# Properties predicted by machine learning for known or invented materials

compound & space group & theory & remark & result \\
\hline
thorium mononitride (100) (Fm3̄m)/Ta₂S₅(100) (C2/c) Schottky contact & - & ML-r2SCAN+rVV10 with HSE06 band edges & this method failed a lab check & electron barrier 0.09 eV \\
Ba₀.₅Ca₀.₅Zr₀.₇₅Sn₀.₂₅O₃/LaSc₀.₅Al₀.₅O₃ heterostructure, strained to GdScO₃ (001) & - & an ML model of a dielectric-dependent hybrid + spin-orbit coupling & this method failed a lab check & hole barrier from the first layer into the second -0.56 eV \\
Ga₀.₅₆₂₅In₀.₄₃₇₅As/GaSb₀.₇₅P₀.₂₅ heterostructure, strained to Zn₀.₇₅Mg₀.₂₅Te (110) & - & ML-HSE06 + spin-orbit coupling & this method failed a lab check & hole barrier from the first layer into the second -0.35 eV \\
V12WOs3 & Cmmm & ML-PBEsol & - & phonon-limited resistivity at 300 K 10.5 μΩ cm \\